Machine-learning estimates, not calculations

When Na on Zn's site next to a vacancy of Ga in InGaZnO4 (P2/m) (an ordered alloy) is calculated with surrogate HSE06, the E_bind for neutral defects (positive = bound) is 1.33 eV.

We ran estimated r2SCAN on Ge migration by the interstitial mechanism in Y3Al5O12 (Ia-3d) (garnet, charge +2) and found that its migration barrier is 0.81 eV.

We ran ML-estimated HSE06 on Mo migration by the interstitial mechanism in TiO2 (P42/mnm) (rutile, charge +2) and found that its migration barrier is 1.8 eV.

When Ag on Hf's site next to Nb on Hf's site in monoclinic HfO2 (P21/c) is calculated with ML-estimated HSE06 (remark: shallow levels aren't counted), the (0/+) defect level above the top of the valence band is 0.69 eV.

We ran ML-predicted HSE06 on the Lu_Al-Y_Al associate in wurtzite aluminium nitride (P63mc, No. 186) and found that its E_bind for Fermi energy at the valence band edge (positive = bound) is -0.05 eV.

We ran ML-estimated HSE06 on the Na_i-Si_i associate in c-elemental silicon and found that its E_bind for Na_i⁺ + Si_i⁰ -> (Na_i-Si_i)⁺ (positive = bound) is 0.56 eV.

When the Mo_In-F_i associate in zinc-blende indium(III) phosphide (F-43m, No. 216) is calculated with ML-predicted HSE06, the E_bind for Mo_In²⁺ + F_i⁻ -> (Mo_In-F_i)⁺ (positive = bound) is 0.76 eV.

When the Ba_Al-Br_O associate in alpha-aluminium oxide (R-3c, No. 167) is calculated with surrogate HSE06, the E_bind for Ba_Al⁻ + Br_O⁺ -> (Ba_Al-Br_O)⁰ (positive = bound) is 1.16 eV.